Machine-learning estimates, not calculations

At the ML-predicted r2SCAN level, Be_i(0) in bulk hexagonal BN shows a rate-limiting migration barrier of 0.26 eV.
At the ML-HSE06 level, the nearest-neighbour configuration of C occupying one Zn site and one Cl atom in place of a host S atom in zinc-blende ZnS (remark: shallow levels aren't counted) shows a thermodynamic +1/-1 level above the valence band of 2.32 eV.
According to estimated HSE06, the Ti_Y-Zr_Y complex in bixbyite Y2O3 (remark: shallow levels aren't counted) has a -1/-2 charge-state transition energy above the VBM of 5.54 eV.
According to ML-estimated HSE06, Bi on Ge's site next to Ta on Ge's site in germanium (remark: shallow levels aren't counted) has a ε(+2/0) − E_V of 0.47 eV.
According to ML-HSE06, a Cr interstitial beside B on the Hf site in polar orthorhombic HfO2 (remark: shallow levels aren't counted) has a +1/0 transition level relative to the CBM (downward) of 2.7 eV.
At the ML-HSE06 level, the Cl_i defect adjacent to the Sb_W substitutional defect in 2H-WSe2 (P63/mmc) shows a binding energy (positive if they attract) (Sb_W(-1) + Cl_i(+1) → Sb_W–Cl_i(0)) of 0.6 eV.
According to estimated HSE06, the Te_Sb substitutional defect next to Y substituting for Ga in GaSb-I has a stabilization energy of the pair in Te_Sb(+1) + Y_Ga(0) → Te_Sb–Y_Ga(+1) of 0.21 eV.
At the ML-estimated HSE level, a Sn-for-In substitution neighboring the vanadium interstitial in zinc-blende indium monophosphide shows a binding energy Eb (energy released on pairing) for Sn_In^{+} + vanadium_i^{2+} -> (Sn_In–vanadium_i)^{3+} of -0.62 eV.
At the ML-estimated HSE06 level, a Ga atom occupying a Si site paired with N in place of one Ge atom in SiGe, ordered as zinc blende (the real alloy is random) shows a neutral binding energy of 1.44 eV.
According to surrogate HSE06, Al on Si's site next to Zn on Si's site in HfSiO4 (I41/amd) (remark: shallow levels aren't counted) has a transition level above valence band (+1/0) of 0.42 eV.
According to surrogate HSE06, the O interstitial as a nearest neighbour of a single Sc atom replacing Hf in HfZrO4 (Pc) (an ordered alloy) (remark: shallow levels aren't counted) has a -1/-3 level, VBM-referenced of 2.46 eV.
According to estimated HSE06, the nearest-neighbour configuration of the Li_i defect and the V_C defect in diamond (remark: shallow levels aren't counted) has a 0/-1 charge-state transition energy above the VBM of 2.59 eV.
At the surrogate HSE06 level, the nearest-neighbour configuration of the N_O substitutional defect and Lu substituting for Si in α-quartz SiO2 shows a binding energy at E_F = the conduction band's bottom of -1.56 eV.
According to ML-predicted r2SCAN, the Be_Si–V_Si complex in NiSi (orthorhombic) has a diffusion barrier of 1.18 eV.
At the ML-HSE06 level, an empty Ga lattice site with the F_As substitutional defect as its nearest neighbour in zinc-blende GaAs (F-43m) shows a binding energy of the complex formed via F_As(+2) + v_Ga(-3) → F_As–v_Ga(-1) of 2.96 eV.
At the ML-estimated HSE06 level, interstitial Cu beside Ti at a La site in hexagonal La2O3 (P-3m1) shows a E_B (neutral) of 1.2 eV.
At the ML-HSE06 level, substitutional C on the N site and N at a site normally held by Ga side by side in wurtzite GaN shows a binding energy (Fermi level at the valence band's top) of 2.36 eV.
At the ML-estimated HSE06 level, the nearest-neighbour configuration of the Nb_Mo substitutional defect and a vacancy left by a missing Mo atom in molybdenite (MoS2) (P63/mmc) (remark: shallow levels aren't counted) shows a transition level above valence band (-1/-2) of 0.65 eV.
According to ML-HSE06, the B_Zn-W_Zn pair in zinc-blende ZnSe (remark: shallow levels aren't counted) has a E(+2/+1) − E_VBM of 1.23 eV.
At the surrogate r2SCAN level, the +2 state of Hf(i) in rutile TiO2 shows a long-range migration barrier of 1.82 eV.
According to ML-estimated HSE06, B interstitial [-1] in ZrO2 (tetragonal) has a long-range migration barrier of 1.68 eV.
At the ML-HSE06 level, a complex of a Si_O substitution and tin in place of one aluminum atom in θ-Al2O3 (remark: shallow levels aren't counted) shows an energy of the +3/+1 transition below the conduction band bottom of 4.6 eV.
At the ML-estimated HSE06 level, Cd on Si's site next to Ge on Si's site in silicon shows a defect-pair binding energy for Cd_Si(0) + Ge_Si(0) → Cd_Si–Ge_Si(0) of 0.16 eV.
According to ML-r2SCAN, Zn(N) diffusing via V(N) in rock-salt TiN has a hopping barrier for long-range diffusion of 3.5 eV.